Surrogate-model predictions for real and hypothetical materials

With ML-r²SCAN, we obtain for Zr5RuSb3 [P63/mcm] a DFT+SOC formation energy of -0.72 eV atom⁻¹.
With ML-r²SCAN, we obtain for Mn6In2Ni2Pd6Pt5 [F-43m] a reflectivity at 550 nm of 53.8 %.
With ML-r²SCAN+rVV10 shifted to the HSE06 gap, we obtain for CsNaWS4 [P21/c] a threshold energy for direct absorption of 1 per micrometer of 2.88 eV.
With ML-r²SCAN+rVV10, we obtain for Ca4RhO [P2/m] a reflectivity at 550 nm of 41.9 %.
With ML-r²SCAN+U, we obtain for W2(PO4)3 [P21/c] an E-modulus of 98 GPa.
With ML-r²SCAN, we obtain for In8SnBi2 [Immm] a first (lowest) plasmon energy of 11.4 eV.
With ML-r²SCAN, we obtain for Ag2GaBTe4 [I-4] a non-SOC r2SCAN band gap of 1.16 eV.
With ML-r²SCAN, we obtain for Zn3P2S8 [P-4n2] a non-SOC r2SCAN band gap of 2.69 eV.